Surrogate-model predictions

Fm-3m K2SnCl6(110) on Ama2 Sr2SnS4(010) was studied in ML-r²SCAN+rVV10, where its ideal work of separation equals 0.31 J m⁻².
Within ML-r²SCAN+rVV10, P63/mmc Zr(0001) on I4/mmm In(101) is found to have an ideal work of separation of 2.77 J m⁻².
Within ML-r²SCAN+rVV10, Pm-3m ZrRh3(110) on R-3m KHoS2(10-14) (remark: this method failed a lab check: work of separation) is found to have an ideal work of separation of 1.86 J m⁻².
Within ML-r²SCAN+rVV10, the interface between TiAl(101) and Si-terminated Ti<sub>3</sub>SiC<sub>2</sub>(0001) (312 MAX type) (remark: this method has passed no lab check, and failed one on pairs that react) is found to have an ideal work of separation of 3.85 J m⁻².
hexagonal NiSb(10-10) with a rhombohedral Y<sub>2</sub>C(10-14) overlayer was studied in ML-r²SCAN+rVV10, where its ideal work of separation equals 1.83 J m⁻².
B2 HoRh(100) with a L12 Ni<sub>3</sub>Si(111) overlayer was studied in ML-r²SCAN+rVV10, where its ideal work of separation equals 3.85 J m⁻².
fcc Al(110) with a C15 ScNi<sub>2</sub>(110) overlayer was studied in ML-r²SCAN+rVV10, where its ideal work of separation equals 4.37 J m⁻².
Pnma Sb2Se3(101) on P4/nmm LaOF(001) was studied in ML-r²SCAN+rVV10, where its ideal work of separation equals 0.47 J m⁻².
Within ML-r²SCAN+rVV10, P63/mmc Co(10-10) on P6/mmm LaCu2(10-11) is found to have an ideal work of separation of 3.32 J m⁻².
tetragonal TiAl<sub>3</sub>(101) with a cubic TmAu(110) overlayer was studied in ML-r²SCAN+rVV10, where its ideal work of separation equals 2.62 J m⁻².
monoclinic TaSe<sub>3</sub>(001) with an α-V<sub>2</sub>C(110) overlayer was studied in ML-r²SCAN+rVV10, where its ideal work of separation equals 3.11 J m⁻².
Within ML-r²SCAN+rVV10, the interface between Zr(0001) and YOF(0001) (rhombohedral oxyfluoride type) (remark: this method failed a lab check: a work of adhesion's change between two substrates) is found to have an ideal work of separation of 0.84 J m⁻².
P-3m1 Co2AlSi2(11-20) on P42/m PdS(110) was studied in ML-r²SCAN+rVV10 (remark: this method failed a lab check: work of separation), where its ideal work of separation equals 1.65 J m⁻².
Within ML-r²SCAN+rVV10, orthorhombic Ca<sub>2</sub>SnO<sub>4</sub>(010) with a marcasite-type OsSb<sub>2</sub>(010) overlayer is found to have an ideal work of separation of 1.73 J m⁻².
Within ML-r²SCAN+rVV10, rhombohedral Sb(01-15) with a rhombohedral PdCoO<sub>2</sub>(01-15) overlayer is found to have an ideal work of separation of 1.96 J m⁻².
Within ML-r²SCAN+rVV10, cubic CdTe(110) with an orthorhombic YSi(111) overlayer (remark: this method failed a lab check: work of separation) is found to have an ideal work of separation of 0.93 J m⁻².
α-B<sub>6</sub>O(01-12) with a rhombohedral La<sub>4</sub>Ti<sub>3</sub>O<sub>12</sub>(10-14) overlayer was studied in ML-r²SCAN+rVV10, where its ideal work of separation equals 1.78 J m⁻².
rhombohedral B(01-12) with an ε-ZnO<sub>2</sub>H<sub>2</sub>(001) overlayer was studied in ML-r²SCAN+rVV10, where its ideal work of separation equals 2.47 J m⁻².
Within ML-r²SCAN+rVV10, the interface between Sb(0001) and MoC(10−11) (tungsten carbide type) (remark: this method has passed no lab check, and failed one on pairs that react) is found to have an ideal work of separation of 1.54 J m⁻².
Within ML-r²SCAN+rVV10, cubic MgAu(111) with a L12 NbIr<sub>3</sub>(110) overlayer is found to have an ideal work of separation of 3.86 J m⁻².
Within ML-r²SCAN+rVV10, the interface between La(001) and NiSi(011) (MnP type) (remark: this method has passed no lab check, and failed one on pairs that react) is found to have an ideal work of separation of 3.06 J m⁻².
Within ML-r²SCAN+rVV10, tetragonal TaAs(101) with a hexagonal Mg(10-10) overlayer is found to have an ideal work of separation of 1.82 J m⁻².
Within ML-r²SCAN+rVV10, the interface between La(111) and B-terminated VB<sub>2</sub>(0001) (aluminium diboride type) (remark: this method has passed no lab check, and failed one on pairs that react) is found to have an ideal work of separation of 4.12 J m⁻².
P63mc MoN(10-10) on I4/mmm Ba2SnO4(001) was studied in ML-r²SCAN+rVV10 (remark: this method failed a lab check: work of separation), where its ideal work of separation equals 0.83 J m⁻².
Within ML-r²SCAN+rVV10, P-1 Te3SeO8(001) on Cmce KO(110) is found to have an ideal work of separation of 0.52 J m⁻².
Within ML-r²SCAN+rVV10, fcc Ag(100) with a C15 YRh<sub>2</sub>(100) overlayer is found to have an ideal work of separation of 2.33 J m⁻².
P63/mcm Nb5N6(10-12) on Pnma NiGe(001) was studied in ML-r²SCAN+rVV10, where its ideal work of separation equals 2 J m⁻².
Pnma PtSi(100) on Fm-3m HfN(100) was studied in ML-r²SCAN+rVV10, where its ideal work of separation equals 2.85 J m⁻².
Within ML-r²SCAN+rVV10, orthorhombic Ge<sub>2</sub>ON<sub>2</sub>(110) with a fcc Al(111) overlayer (remark: this method failed a lab check: work of separation) is found to have an ideal work of separation of 2.09 J m⁻².
β′-NbRu(110) with a cubic Co<sub>2</sub>MnSi(111) overlayer was studied in ML-r²SCAN+rVV10, where its ideal work of separation equals 4.73 J m⁻².
Fm-3m ThN(100) on P4/mmm CoPt(001) was studied in ML-r²SCAN+rVV10, where its ideal work of separation equals 3.29 J m⁻².
Within ML-r²SCAN+rVV10, rock-salt ThSe(100) with a trigonal Ti<sub>2</sub>O(10-10) overlayer is found to have an ideal work of separation of 2.35 J m⁻².